Machine-learning estimates, not calculations

Formula & Functional & Remark & Work of separation [J/m²] \\
\hline
Pbam Y4C5(110) on Fm-3m CdF2(111) & ML-r2SCAN+rVV10 & this method failed a lab check: work of separation & 2 \\
LaPb$_{3}$(110)/LaCu$_{2}$(10$\bar{1}$1) junction & ML-r2SCAN+rVV10 & - & 1.6 \\
Ba$_{2}$BiSbO$_{6}$(11$\bar{2}$0)/CsAu(110) junction & ML-r2SCAN+rVV10 & - & 0.5 \\
CoGe$_{2}$(110)/Nb$_{6}$C$_{5}$(11$\bar{1}$) junction & ML-r2SCAN+rVV10 & - & 3.5 \\